Machine-learning estimates, not calculations

Q: What does ML-HSE06 give for Fe substituting for Hf beside F on the O site in monoclinic HfO2 (remark: shallow levels aren't counted)?
A: The location of ε(+1/0) above the valence band edge is 0.81 eV.